Values estimated by a neural network for materials that may not exist.

Q: What does ML-DFT-HSE06 give for the (101) surface of Ba3Ca3V4O16 (space group C2/m) (from the bulk band edges)?
A: The conduction band minimum below the vacuum level is 2.15 eV.

Q: What does ML-r2SCAN+rVV10 give for the (110) surface of AgInTe2 (space group I-42d) (from the bulk band edges)?
A: The conduction band minimum below the vacuum level is 4.66 eV.

Q: What does ML-r2SCAN+U give for the (20-1) surface of Fe2 Na2 O10 P2 Pb1 (space group C2/m) (from the bulk band edges)?
A: The conduction band minimum below the vacuum level is 4.29 eV.

Task: estimate the ML-DFT-HSE06 result for the (10-10) surface of Co1 In1 O3 (space group P63/mmc) (from the bulk band edges).
Answer: conduction band minimum below the vacuum level 3.44 eV

Q: What does ML-DFT-HSE06 give for the (10-1) surface of O3 Se1 Sr1 (space group P21/m) (from the bulk band edges)?
A: The conduction band minimum below the vacuum level is 1.67 eV.

Q: What does ML-r2SCAN+U give for the (001) surface of Ca2 O6 Ru1 W1 (space group P21/c) (from the bulk band edges)?
A: The conduction band minimum below the vacuum level is 2.39 eV.

Task: estimate the ML-DFT-HSE06 result for the (11-20) surface of Ba3 P4 Sb2 Sr3 (space group P-62m) (from the bulk band edges).
Answer: conduction band minimum below the vacuum level 1.76 eV

Task: estimate the ML-DFT-HSE06 result for the (110) surface of Hg2 S1 Se2 Zn1 (space group Cmc21) (from the bulk band edges).
Answer: conduction band minimum below the vacuum level 5.10 eV